Estimates from a network trained on simulations for materials that may not exist (not first-principles results).

Calculations on BaMn(PO4)2 [C2/m] with ML-r2SCAN+U and HSE06 yield a low-frequency dielectric constant of 11.4. With ML-r2SCANh, we obtain for YMoN3 [R3c] a low-frequency dielectric constant of 46.0.